Formula & Symmetry & System & Theory & Remark & Result \\
\hline
amorphous SeS (atomic ratio Se:S = 63:37) & - & - & an ML model of a learned potential & - & density 3.33 g/cm³ \\
LiBaSb & P$\bar{6}$m2, hexagonal & Mg$_{Li}$ center & ML-r2SCAN+rVV10 with HSE06 band edges & further charges may be stable & transition level above valence band (+1/0) 0.90 eV \\
Ti$_{3}$Sb/gallium arsenide (110) Schottky junction & - & - & ML-r2SCAN & - & interface energy 0.02 J/m² \\
FrNbO$_{3}$ & Amm2, orthorhombic & (010) slab, from the bulk band edges & ML-r2SCAN & - & ionization energy 5.70 eV \\
LaPd$_{5}$Te$_{2}$ & I4/mmm, tetragonal & - & ML-r2SCAN & - & predicted band gap 0.00 eV \\
NbZn$_{2}$H$_{4}$N$_{2}$F$_{7}$ & P2$_{1}$/c, monoclinic & (010) slab & ML-r2SCAN+rVV10 & - & surface energy 0.38 J/m2 \\
YLuO3/SrTiO3 on LaScO3(001) & - & - & an ML model of a dielectric-dependent hybrid + spin-orbit coupling & this method failed a lab check & hole barrier from the first layer into the second 0.00 eV \\
tetragonal pentatungsten trisilicide (110) on α-Mg$_{3}$Sb$_{2}$ (10$\bar{1}$1) & - & - & ML-r2SCAN+rVV10 with HSE06 band edges & this method failed a lab check & electron barrier 0.09 eV \\
tetragonal tantalum phosphide (001) on tetragonal silver gallium sulfide (101) & - & - & ML-r2SCAN+rVV10 with HSE06 band edges & this method failed a lab check & electron barrier 0.81 eV \\
amorphous Hf–Sn–Si–O (19.3 at.% Hf, 7.3 at.% Sn, 6.7 at.% Si and 66.7 at.% O) & - & - & ML-r2SCAN with HSE06's shift & a learned potential made the glass; this method failed a lab check & predicted Tauc gap 4.60 eV \\
hexagonal chromium aluminum carbide (0001)/enargite-type copper selenophosphate (010) & - & - & ML-r2SCAN+rVV10 & this method failed a lab check & work of separation 3.12 J/m² \\
film of scandium trialuminide (111) on magnesium oxide (110) & - & - & ML-r2SCAN+rVV10 & this method failed a lab check & work of separation 1.85 J/m² \\
Cu$_{3}$Zn$_{2}$Ga$_{8}$ & P2/m, monoclinic & - & ML-r2SCAN & - & shear modulus 30.4 GPa \\
Ac$_{2}$O$_{2}$(CN$_{2}$) & Cmce, orthorhombic & - & ML-r2SCAN & - & hole mass 2.20 m_e \\
IrC & Pnma, orthorhombic & (010) slab & ML-PBEsol & - & surface energy 2.32 J/m2 \\
C15H13Br2NOS & P-1 & - & ML-r2SCAN+rVV10 & - & mean electron mass 6.2 m_e \\
antimony (01$\bar{1}$2)/ML molybdenum disulfide & - & - & ML-r2SCAN+rVV10 with HSE06 band edges & this method failed a lab check & electron barrier 0.33 eV \\
In$_{8}$TeAs$_{7}$HS$_{31}$ & P1, triclinic & - & ML-HSE06 & - & predicted band gap 2.26 eV \\
Na$_{2}$GaBO$_{4}$ & P$\bar{1}$, triclinic & - & ML-r2SCANh & - & electronic permittivity 2.57 \\
Y$_{3}$Sc$_{3}$In$_{10}$RhW & P3, trigonal & - & ML-r2SCAN & - & plasma frequency 2.42 eV \\
Rb$_{2}$HfMgTaCoS$_{7}$ & P1, triclinic & - & ML-r2SCAN+rVV10 & - & predicted band gap 0.45 eV \\
ScAg$_{2}$ & P6$_{3}$/mmc, hexagonal & - & ML-r2SCAN & - & shear modulus 29.3 GPa \\
ZrPtHg & Cmcm, orthorhombic & - & ML-r2SCAN & - & bulk modulus 142 GPa \\
amorphous SnSrO3 on 4H-SiC & - & - & ML-r2SCAN with hybrid band edges & a learned potential made the glass; this method failed a lab check & electron barrier -1.24 eV \\
Sr$_{2}$In$_{2}$O$_{5}$ & Ima2, orthorhombic & Sn$_{In}$ center, defect formation energy minimized over growth conditions & ML-r2SCAN with HSE06 band edges & further charges may be stable & formation energy with Fermi level in mid gap -0.47 eV \\
hafnium dihydride/silicon (110) Schottky junction & - & - & ML-r2SCAN with HSE06 band edges & this method failed a lab check & electron barrier 0.35 eV \\
TiCrNbO$_{6}$ & P4$_{2}$nm, tetragonal & - & ML-r2SCAN+U & - & hole mass 6.8 m_e \\
α-AlAsO$_{4}$ (0001)/hexagonal molybdenum disulfide (0001) interface, lattice match 2 & - & - & ML-r2SCAN+rVV10 with HSE06 band edges & - & valence offset (film less substrate) -3.10 eV \\
amorphous Pd72Ti28 oxide & - & - & ML-r2SCAN & a learned potential made the glass & static dielectric constant 19.5 \\
TiN(001) on CaCO3(10−14) (calcite structure) & - & - & ML-r2SCAN+rVV10 with HSE06 band edges & - & electron barrier 2.23 eV \\
KTaS$_{2}$F & P3$_{1}$21, trigonal & - & ML-r2SCAN & - & predicted band gap 0.03 eV \\
Li2CdSnS4 & Pmn21 & - & ML-r2SCAN & - & static permittivity 7.6 \\